Compound & Symmetry & Method & Spin-splitting strength α in the conduction band [eV Å] \\
\hline
Ag2HfTeO6 & R-3 & ML-r2SCAN + spin-orbit coupling & 0.000 \\
BaLaAuSe$_3$ & Cmcm & ML-r2SCAN + spin-orbit coupling & 0.000 \\
BaBeGa$_2$O$_5$ & Pna2$_1$ & ML-r2SCAN + spin-orbit coupling & 0.062 \\
Ge$_7$H$_2$SN$_2$O & R-3c & ML-r2SCAN + spin-orbit coupling & 0.000 \\
K$_3$PdF$_5$ & P4/mbm & ML-r2SCAN + spin-orbit coupling & 0.000 \\
KNa$_2$Al$_3$C$_6$S$_{18}$ & P2$_1$/c & ML-r2SCAN + spin-orbit coupling & 0.000 \\
Pb$_3$As$_6$O$_6$N$_8$ & P-3 & ML-r2SCAN + spin-orbit coupling & 0.000 \\
K$_2$Cd$_2$Si$_2$O$_7$ & P-31m & ML-r2SCAN + spin-orbit coupling & 0.000 \\
(V$_2$H$_6$)(H$_2$PO$_4$)$_2$ & P2$_1$/c & ML-r2SCAN + spin-orbit coupling & 0.000 \\
ZnSi2Ge2AsP5 & I212121 & ML-r2SCAN + spin-orbit coupling & 0.076 \\
C12H15BrN2O2 & P21/m & ML-r2SCAN + spin-orbit coupling & 0.000 \\
Cs$_2$SO$_3$ & P-3m1 & ML-r2SCAN + spin-orbit coupling & 0.000 \\
F4 Fr2 I2 Pd1 & I4/mmm & ML-r2SCAN + spin-orbit coupling & 0.000 \\
Ag$_2$TaVO$_6$ & I4 & ML-r2SCAN + spin-orbit coupling & 0.082 \\
C$_8$H$_{14}$Se$_4$ & P-1 & ML-r2SCAN + spin-orbit coupling & 0.000 \\
Li2ZnBr4 & Pnma & ML-r2SCAN + spin-orbit coupling & 0.000 \\
BaPb$_2$MgF$_8$ & Pmmm & ML-r2SCAN + spin-orbit coupling & 0.000 \\
NaH$_2$As$_3$O$_9$ & P4mm & ML-r2SCAN + spin-orbit coupling & 0.048 \\
Rb$_4$NiPdW$_2$S$_8$ & P-1 & ML-r2SCAN + spin-orbit coupling & 0.000 \\
Ge$_{13}$H$_{10}$N$_2$O$_8$ & P-1 & ML-r2SCAN + spin-orbit coupling & 0.000 \\
BiCdO$_3$ & R3 & ML-r2SCAN + spin-orbit coupling & 0.084 \\
ScAgF$_4$ & Pnma & ML-r2SCAN + spin-orbit coupling & 0.000 \\
CsAl$_2$Br$_6$F & Pa-3 & ML-r2SCAN + spin-orbit coupling & 0.000 \\
K$_8$OBr$_3$Au$_3$ & R-3m & ML-r2SCAN + spin-orbit coupling & 0.000 \\
SrCaZnAsP & Cmc2$_1$ & ML-r2SCAN + spin-orbit coupling & 0.095 \\
Cs$_{19}$HBr$_3$F$_{15}$ & C2/m & ML-r2SCAN + spin-orbit coupling & 0.000 \\
Fe$_4$Se$_5$ & P4/n & ML-r2SCAN + spin-orbit coupling & 0.000 \\
Cs$_2$Th$_2$S$_5$ & Cmce & ML-r2SCAN + spin-orbit coupling & 0.000 \\
ordered Cs$_{0.5}$Rb$_{0.5}$SiBi & P3m1 & ML-r2SCAN + spin-orbit coupling & 0.670 \\
Rb$_2$NaInH$_6$ & Fm-3m & ML-r2SCAN + spin-orbit coupling & 0.000 \\
PtSiP$_4$ & P2$_1$/c & ML-r2SCAN + spin-orbit coupling & 0.000 \\
C$_{10}$H$_8$N$_2$O$_6$Nb$_2$Zn & P-1 & ML-r2SCAN + spin-orbit coupling & 0.000 \\